For InMnO(AsO₄), the room-temperature ML-estimated band gap is 2.39 electronvolts.
> what's the room-temperature ML-estimated band-gap energy of KIn₀.₇₅Te₂Ga₀.₂₅ [I4̄2d, tetragonal]?
1.67 eV
Note that the room-temperature ML-estimated temperature of fusion of YbEu is 1065 K.
ML-estimated C_33 of CrGe₂ at 300 K: 256 gigapascals